ordered MgSi0.5Sn0.5Bi2 (Pmmn) | ML-r²SCAN+rVV10 | E_f: 0.0 eV atom⁻¹
SrZr2O5 (P6_3), oxygen vacancy | ML-r²SCAN with HSE06 band edges (remark: further charges may be stable) | E(0/+1) - E_VBM: 4.3 eV
Li4SeO5 (C2/c), (0 2 1) facet, from the bulk band edges | ML-HSE | ionization potential: 7.0 eV
Mg2GaCu (P6_3/mmc), neutral gallium vacancy, Ga-rich | ML-r²SCAN | E_form: 1.2 eV
ordered SrAl0.5Ga0.5Pd6 (Pmmn) | ML-r²SCAN | G: 37 GPa
Rb3InCu2As2O10 (P-1) | ML-r²SCAN+U and HSE06 | electronic dielectric constant: 2.9
PrCuAs2 (P4/nmm), (100) surface | ML-r²SCAN | WF: 3.8 eV
YPd3 on Si(001), with segregated Ge | ML-r²SCAN with HSE06 band edges (remark: this method failed a lab check) | n-SBH: 0.5 eV
amorphous Ga16Ge11Si13Se49S11 | ML-r²SCAN+D3 (remark: a learned potential made the glass) | estimated electronic gap not counting tail states: 2.0 eV
LaMn2NTe2 (Imm2) | ML-r²SCAN | hole effective mass mp*: 1.2 m_e
Ti12As5 (I4/m) | ML-r²SCAN | E_f: -0.8 eV atom⁻¹
amorphous Si0.65Ta0.26Al0.09O1.199N0.591 | ML-r²SCAN (remark: a learned potential made the glass) | formation energy E_f: -2.2 eV atom⁻¹
ScTi3Ga2Ru2 (I-42d) | ML-r²SCAN | estimated Eg: 0.0 eV
AgBiSCl2 (Cmcm), bismuth-site lead, in the growth that favours it most | ML-r²SCAN with HSE06 band edges (remark: further charges may be stable) | formation energy ΔEf with the Fermi level at the center of the bandgap: 0.0 eV
C14H10O5 (C2/c), (1 1 -1) facet, from the bulk band edges | ML-r²SCAN | ionization potential: 5.8 eV
Sr2CrZrO6 (I4/m), at 300 K | ML-r²SCAN+U | κL (isotopically pure): 4 W m⁻¹ K⁻¹
LaPd3/α-Ga2O3 (0001) | ML-r²SCAN with HSE06 band edges (remark: this method failed a lab check) | n-SBH: 0.6 eV
GaN–amorphous Ge2Sc2O7 interface | ML-r²SCAN with hybrid band edges (remark: a learned potential made the glass; this method failed a lab check) | conduction band offset (Ge2Sc2O7 relative to GaN): 1.6 eV
Mg2TaP3 (Cmc2_1), neutral phosphorus vacancy, P-rich | ML-r²SCAN | E_form: 3.0 eV
W3Ru/amorphous Al2O3 interface, interfacial oxygen 7 nm⁻² | ML-r²SCAN (remark: a learned potential made the glass; this method failed a lab check) | effective gate work function φm,eff: 5.0 eV
TiSbN (Immm) | ML-r²SCAN+rVV10 | estimated Eg: 0.0 eV
ScLuO3 (R-3c) | ML-HSE | electronic dielectric constant: 3.9
4H-SiC–amorphous Al2Sn2O7 interface | ML-r²SCAN with hybrid band edges (remark: a learned potential made the glass; this method failed a lab check) | conduction band offset (Al2Sn2O7 relative to 4H-SiC): -1.2 eV
Na2PdSe2 (Cmc21) | ML-HSE | electronic dielectric constant: 6.6
Cs3Bi3USe8 (R-3m) | ML-r²SCAN+rVV10 | hole effective mass mp*: 12 m_e
amorphous La0.93Hf0.07O1.358N0.118 | ML-r²SCAN+rVV10 (remark: a learned potential made the glass) | E-modulus: 78 GPa
SbRhSiO6 (P-31c) | ML-r²SCAN | hole effective mass mp*: 4 m_e
In0.375Ga0.625As0.25Sb0.75–CdSe1−xTex (x = 0.0625) heterointerface (substrate: GaSb(001)) | ML-HSE06 + SOC (remark: this method failed a lab check) | conduction-band offset (CdSe0.9375Te0.0625 minus In0.375Ga0.625As0.25Sb0.75): -0.2 eV
Tl2HfSi2O7 (P2_1/m) | ML-r²SCAN | hole effective mass mp*: 2.3 m_e
face-centered cubic rhodium, dilute-limit Ti incorporation | ML-r²SCAN | solution enthalpy referenced to the pure solute element: -2.7 eV
amorphous (CaO)0.87(Al2O3)0.107(P2O5)0.023 | ML-r²SCAN+rVV10 (remark: a learned potential made the glass) | ΔEf: -3.2 eV atom⁻¹
RaGeO3 (P6_3/mmc), (10-10) facet, from the bulk band edges | ML-r²SCAN | ionization potential: 4.5 eV